Machine-learning estimates for possibly hypothetical materials (not simulated directly):

* W(110) on Ta2B(101) (CuAl2 structure): ML-r²SCAN+rVV10 (remark: this method failed a lab check) interfacial work of adhesion (bounded above by 2γ of the metal) 5 J/m²
* Pd(111)–Ni2Si(101) interface: ML-r²SCAN+rVV10 (remark: this method failed a lab check) interfacial work of adhesion (bounded above by 2γ of the metal) 3.8 J/m²